ML estimates for materials that may not exist

formula	space group	case	functional	work function Φ [eV]
UPd6Cu(212) surface	P4/mmm	-	ML-r²SCAN	4.35
ScHfAlSi2	Imm2	(110) surface	ML-r2SCAN+rVV10	4.31
ScTaRu2(110) surface	Fm-3m	-	ML-r²SCAN	4.29
CoS (cobalt monosulfide)	R-3m	(0001) slab	ML-vdW-DF-cx	5.52
Sr2ZnGeN(100) surface	P2_1/m	-	ML-r²SCAN	2.34
La3Y2Si5(122) surface	Amm2	-	ML-GGA-PBEsol	3.24
ThBi(110) surface	Fm-3m	-	ML-r2SCAN+rVV10	3.50
Co4CuNiPd3Rh3	P63/mmc	(20-21) surface	ML-r²SCAN	4.82